Estimates for ideal, clean interfaces

According to ML-predicted r2SCAN+rVV10, a tetragonal manganese dioxide (110)/trigonal hafnium diselenide (0001) stack has a separation work of 0.37 J m-2. At the ML-predicted r2SCAN+rVV10 level, a cubic Cu3Au(100)/orthorhombic strontium zirconate (101) stack (remark: this method failed a lab check: work of separation) shows a separation work of 1.47 J m-2.